Machine-learning estimates for possibly hypothetical materials (not first-principles results)

amorphous B70P23Ga7 oxide by ML-r2SCAN+rVV10 (remark: a learned potential made the glass) → formation energy -2.4 eV/atom
Na₅WSbSe₂S₆ (P2), N_{S} by an ML model of the study of a defect (r2SCAN+rVV10, against HSE06's band edges) (remark: further charges may be stable) → defect's formation energy in mid-gap, under the growth that favours it 3.1 eV
MnAlInTe4 (R3) by ML-DFT (r2SCAN) → static dielectric constant 10
Sr₅Th₂Se₁₀O (P-31c) by ML-r2SCAN+rVV10 → hole mass 1.9 m_e